Calculated results with some random noise added

[approximate HSE] wurtzite GaN in P63mc, S on N's site next to a vacancy of Ga (remark: S_N–v_Ga can rearrange into a lower defect): pair binding energy (S_N^{+1} + V_Ga^{-2} -> (S_N-V_Ga)^{-1}, energy cost of separating the pair) = 2.72 eV
[approximate HSE] h-BN in P6_3/mmc, No. 194, nitrogen monovacancy neighboring a silicon substitutional on boron: ε(−1/−2) − Ev = 5.24 eV
[approximate HSE] wurtzite AlN in P63mc, C on N's site next to Li on Al's site (remark: C_N–Li_Al(+3) can rearrange into a lower defect; C_N–Li_Al(+2) has rearranged away from the named sites; C_N–Li_Al can rearrange into a lower defect): Ec − ε(+3/+2) = 4.39 eV
[approximate HSE] diamond cubic Si in Fd-3m, B on Si's site next to In on Si's site: Ec − ε(−1/−2) = 0.13 eV
[approximate HSE] monoclinic ZrO2 in P21/c, La on Zr's site next to N on O's site: ε(+3/+1) − Ev = 1.67 eV
[approximate HSE] monoclinic HfO2 in P2_1/c, No. 14, tin substitutional on hafnium neighboring a nitrogen substitutional on oxygen: ε(+4/+2) − Ev = 1.17 eV